Machine-learning estimates for known or invented materials (not simulated directly).

Bi22 Ga24 Pd1 Te1(001) slab (Pmm2) by an ML model of the study of adsorption in HSE06+D4 (starting from r²SCAN's structures) → adsorption energy of N by HSE06+D4 0.85 eV
Au2 Pd1 Ti1(001) slab (I4/mmm) by ML-r2SCAN → adsorption energy of H by r2SCAN -0.16 eV